Estimates for ideal, clean interfaces

Task: estimate the ML-r²SCAN+rVV10 result for a pyrite-type CuS₂(100)/pyrite-type PdAs₂(100) stack.
Answer: work of separation (WoS) 1.19 J m⁻²

Task: estimate the ML-r²SCAN+rVV10 result for P-62m TaN(10-10) on C2/m CuAl(11-2).
Answer: work of separation (WoS) 3.37 J m⁻²

Q: What does ML-r²SCAN+rVV10 give for a monoclinic ZnWO₄(010)/orthorhombic ScAlO₃(100) stack?
A: The work of separation (WoS) is 1.3 J m⁻².

Task: estimate the ML-r²SCAN+rVV10 result for Os(0001) deposited on La-terminated La₂SiO₅(010) (remark: this method failed a lab check: a work of adhesion's change between two substrates).
Answer: interfacial cleavage energy 1.1 J m⁻²

Q: What does ML-r²SCAN+rVV10 give for an antifluorite Ir₂P(110)/hexagonal Pd₂Ge(10-10) stack?
A: The work of separation (WoS) is 3.16 J m⁻².

Task: estimate the ML-r²SCAN+rVV10 result for a cubic Ir(100)/tetragonal Zn₃P₂(100) stack (remark: this method failed a lab check: work of separation).
Answer: work of separation (WoS) 3.74 J m⁻²

Q: What does ML-r²SCAN+rVV10 give for a perovskite GdScO₃(001)/rhombohedral CaSnF₆(01-12) stack?
A: The work of separation (WoS) is 1.54 J m⁻².

Q: What does ML-r²SCAN+rVV10 give for a fcc Al(110)/tetragonal SrNb₄O₆(001) stack?
A: The work of separation (WoS) is 1.52 J m⁻².

Q: What does ML-r²SCAN+rVV10 give for a rhombohedral KHoS₂(10-11)/cubic C(100) stack?
A: The work of separation (WoS) is 1.17 J m⁻².

Q: What does ML-r²SCAN+rVV10 give for a cubic C(111)/cubic SnTe(100) stack?
A: The work of separation (WoS) is 2.71 J m⁻².

Q: What does ML-r²SCAN+rVV10 give for a tetragonal Ti₅Se₄(110)/orthorhombic Cu₃Ge(100) stack?
A: The work of separation (WoS) is 1.34 J m⁻².

Q: What does ML-r²SCAN+rVV10 give for an orthorhombic CoB(001)/cubic PdCu₃(100) stack?
A: The work of separation (WoS) is 3.84 J m⁻².